Estimates, from a fitted model

Caption: BI2.98Br0.02 unit cell. ML-estimated elastic constant C33: 16.7 GPa.